Values estimated by a neural network for possibly hypothetical materials (not calculations).

| Formula | Space group | Method | Imaginary dielectric function ε_2 (interband only) at 1.25 eV |
|---|---|---|---|
| Sr₃LaPd₄ | P4/mmm, no. 123 | ML-r2SCAN | 27 |
| CaZn2Sb2 | I4/mmm | ML-r²SCAN+rVV10 | 3.7 |
| Ca4Zn3Cu3Ge2W8 | P-43m | ML-r2SCAN | 27 |
| Ca₈Au₂In | C2/m, no. 12 | ML-r2SCAN | 25 |
| Ga₄Co₃Ni | Imma, no. 74 | ML-r2SCAN | 15 |
| Be₃Ta₂O₇ | I4/mmm, no. 139 | ML-r2SCAN | 2.5 |
| SrYbSc₆Se₂ | P2/m, no. 10 | ML-r2SCAN | 21 |
| Ag₃Au₄Al | P4/mmm, no. 123 | ML-r2SCAN | 21 |
| Sc3V2Ge3 | Cmcm | ML-r2SCAN | 24 |
| SrCaMo₄Ge₂ | P6̄m2, no. 187 | ML-r2SCAN | 22 |
| Sr₂Ga₇Ni₄Te₄Rh₃ | P4̄m2, no. 115 | ML-r2SCAN | 18 |
| YZn₁₁FeCu₃Ni₃ | Cm, no. 8 | ML-r2SCAN | 35 |